At the ML-HSE06 hybrid DFT level, a Sn substitutional on Cd ($\mathrm{Sn_{Cd}}$) in Ag$_2$CdSiTe$_4$ (No. 121) (remark: further charges may be stable) shows a transition level above valence band (+1/0) of 0.38 eV.

According to ML-r2SCAN+rVV10 with HSE06 band edges, a P substitutional on Si ($\mathrm{P_{Si}}$) in Cu$_2$HgSiTe$_4$ (No. 121) (remark: further charges may be stable) has a transition level above valence band (+1/0) of 0.59 eV.

At the ML-HSE06 hybrid DFT level, Hf on Sr's site in Sr2HfO4 (Pbam) (remark: further charges may be stable) shows a transition level above valence band (+1/0) of 5.03 eV.

At the ML-HSE06 hybrid DFT level, a F substitutional on Se ($\mathrm{F_{Se}}$) in silver beryllium tin selenide Ag$_2$BeSnSe$_4$ (No. 82) (remark: further charges may be stable) shows a transition level above valence band (+1/0) of 0.59 eV.

According to ML-HSE06 hybrid DFT, a C substitutional on N ($\mathrm{C_{N}}$) in lanthanum scandium nitride LaSc$_2$N$_3$ (No. 164) (remark: further charges may be stable) has a transition level above valence band (+1/0) of 0.28 eV.

At the ML-DD-RSH-CAM level, interstitial Mo in AlMo4Se8 (F-43m) (remark: further charges may be stable) shows a transition level above valence band (+1/0) of 0.93 eV.

At the ML-r2SCAN+rVV10 with HSE06 band edges level, a La-on-Ba antisite defect ($\mathrm{La_{Ba}}$) in barium silver lanthanum selenide BaAgLaSe$_3$ (No. 11) (remark: further charges may be stable) shows a transition level above valence band (+1/0) of 1.81 eV.

According to ML-HSE06 hybrid DFT, a W substitutional on As ($\mathrm{W_{As}}$) in mercury calcium arsenide Hg$_2$CaAs$_4$ (No. 62) (remark: further charges may be stable) has a transition level above valence band (+1/0) of 0.40 eV.

According to ML-DD-RSH-CAM, the O vacancy ($\mathrm{V_{O}}$) in Bi$_6$Ca$_7$O$_{18}$Ti (No. 148) (remark: further charges may be stable) has a transition level above valence band (+1/0) of 3.22 eV.

According to ML-HSE06 hybrid DFT, a Cu interstitial defect ($\mathrm{Cu_{i}}$) in nickel tin oxide NiSnO$_3$ (No. 161) (remark: further charges may be stable) has a transition level above valence band (+1/0) of 3.10 eV.

At the ML-HSE06 hybrid DFT level, a P-on-Ga antisite defect ($\mathrm{P_{Ga}}$) in As$_{26}$Ga$_{27}$P (No. 1) (remark: further charges may be stable) shows a transition level above valence band (+1/0) of 0.90 eV.

At the ML-HSE06 hybrid DFT level, Dy on Ru's site in SrRuF5 (C2/c) (remark: further charges may be stable; 4f levels left out) shows a transition level above valence band (+1/0) of 0.55 eV.

According to ML-DD-RSH-CAM, a Se interstitial (Se$_\text{i}$) in Tm$_{2}$O$_{2}$Se (#194) (remark: further charges may be stable; 4f levels left out) has a transition level above valence band (+1/0) of 0.91 eV.

At the ML-PBE0 level, an Y substitutional on La ($\mathrm{Y_{La}}$) in lanthanum oxide La$_2$O$_3$ (No. 164) (remark: further charges may be stable) shows a transition level above valence band (+1/0) of 0.70 eV.

According to ML-HSE06 hybrid DFT, a Zn substitutional on Cu ($\mathrm{Zn_{Cu}}$) in copper tantalum telluride Cu$_3$TaTe$_4$ (No. 215) (remark: further charges may be stable) has a transition level above valence band (+1/0) of 1.18 eV.

According to ML-r2SCAN+rVV10 with HSE06 band edges, Ir on Zn's site in Cd4ZnTe5 (R3m) (remark: further charges may be stable) has a transition level above valence band (+1/0) of 0.32 eV.